In place of calculations or measurements, all entries below give a machine-learned model's estimate of what the named method would yield. Some random noise has been added.

Property: minimum segregation energy (interface minus semiconductor interior, at the most favourable site); system: NiGe (MnP type) on Ge(001) with a substitutional B atom at the interface (remark: an idealized interface); surrogate r2SCAN value: about 0.05 eV.
The segregation energy per dopant atom that surrogate r2SCAN assigns to W at an interstitial site at the Mg/Si(111) interface (remark: an idealized interface) is -0.8 eV.
Result for C at an interstitial site at the Si(001) face beneath a layer of Ni3Sb (remark: an idealized interface), surrogate r2SCAN level, bulk-to-interface transfer energy (dopant energy at the best interface site minus that in the semiconductor): about -2.04 eV.
If you need the segregation energy per dopant atom for one Si atom in place of a host Ge atom at the plane of contact between Cr and Ge(001) (remark: an idealized interface), surrogate r2SCAN gives -0.16 eV.
Applied to substitutional P on the Si site located at the SiGe(110)/HfSn boundary (remark: an idealized interface), surrogate r2SCAN gives the dopant segregation energy (best interface site relative to the semiconductor interior, negative if the interface is preferred) as about -1.56 eV.
Entry for the Er5Si3/SiGe(001) interface with interstitial Pt (remark: an idealized interface): surrogate r2SCAN energy of segregation (dopant at the optimal interface site minus dopant in the semiconductor) = about -3.4 eV.
The surrogate r2SCAN dopant segregation energy (positive if the dopant prefers the semiconductor interior to every interface site) for amorphous Hf2La2O7 on Si(001) with an extra N atom between lattice sites at the interface (remark: an idealized interface; a learned potential made the glass) is -2.1 eV.
For ScSb on Si(001) with the Mn_i defect at the interface (remark: an idealized interface), we find the surrogate r2SCAN segregation energy (negative when the best interface site is more stable than a site inside the semiconductor) to be -1.8 eV.
